None of the values below was calculated or measured; each is a machine-learned estimate of what the named method would yield. Some random noise has been added.

For the Sb_Ge-Cu_i complex in zinc-blende Si0.5Ge0.5 (alloy in an ordered configuration), the estimated HSE06 hybrid DFT binding energy (positive if they attract) (between neutral defects) is -0.04 eV.
We consider an overlayer of Au(111) on O-terminated PtCoO2(0001) (delafossite structure) with 4.2e14 atoms/cm² of hydrogen at the buried interface (remark: this method has passed no lab check, and failed one on pairs that react), for which the estimated r2SCAN+rVV10 work of separation (relaxed separated slabs minus the joined interface, per unit area, with the impurity on its preferred side) is 0.2 J/m^2.
Result for a Mn–Pt defect pair (Mn_Ga–Pt_In) in IGZO (InGaZnO₄) (P2/m, an ordered alloy), estimated HSE06 hybrid DFT level, binding energy (positive if they attract) (between neutral defects): 0.11 eV.
The estimated r2SCAN meta-GGA result for the segregation energy (negative when the best interface site is more stable than a site inside the semiconductor) of a single beryllium atom replacing Si at the buried interface of Ni2Ga3-covered Si(110) (remark: an idealized interface) is -1.6 eV.
